Rough figures, taken from calculations and perturbed at random

- CuAu-type In0.5Ga0.5As, vacancy-vacancy pair (V(Ga)–V(As)), ordered mixed crystal: approximate HSE06 hybrid DFT (−2/0) level relative to the valence band maximum 0.48 eV
- monoclinic HfO2, vacancy-carbon pair (V(O)–C(O)): approximate HSE06 hybrid DFT (remark: at or just beyond a band edge in HSE06) (−3/−2) level relative to the valence band maximum 6.1 eV
- monoclinic ZrO2 in P21/c, no. 14, vacancy-gallium pair (V(O)–Ga(Zr)): approximate HSE06 hybrid DFT (+1/+2) level relative to the valence band maximum 0.49 eV
- wurtzite GaN in P63mc, no. 186, germanium-carbon pair (Ge(Ga)–C(Ga)): approximate HSE06 hybrid DFT (remark: at or just beyond a band edge in HSE06) (0/+1) level relative to the valence band maximum 3.54 eV
- zinc-blende BN, vacancy-sulfur pair (V(N)–S(N)): approximate HSE06 hybrid DFT (remark: S_N–v_N(0) can rearrange into a lower defect; S_N–v_N(-2) can rearrange into a lower defect; S_N–v_N(-2) has rearranged away from the named sites; S_N–v_N can rearrange into a lower defect) (−2/0) level relative to the valence band maximum 4.73 eV
- zinc-blende Si0.5Ge0.5, phosphorus-arsenic pair (P(Ge)–As(Si)), ordered mixed crystal: approximate HSE06 hybrid DFT (remark: As_Si–P_Ge(+2) can rearrange into a lower defect; As_Si–P_Ge can rearrange into a lower defect) (+1/+2) level relative to the valence band maximum 0.65 eV
- 4H-SiC, oxygen-carbon pair (O(i)–C(Si)): approximate HSE06 hybrid DFT (remark: C_Si–O_i(+1) can rearrange into a lower defect; C_Si–O_i can rearrange into a lower defect) (0/+1) level relative to the valence band maximum 1.26 eV
- 2H-MoS2 in P63/mmc, no. 194, vacancy-nitrogen pair (V(S)–N(S)): approximate HSE06 hybrid DFT (−1/0) level relative to the valence band maximum 1.05 eV
- alpha-Al2O3, yttrium-carbon pair (Y(Al)–C(O)): approximate HSE06 hybrid DFT (0/+1) level relative to the valence band maximum 3.39 eV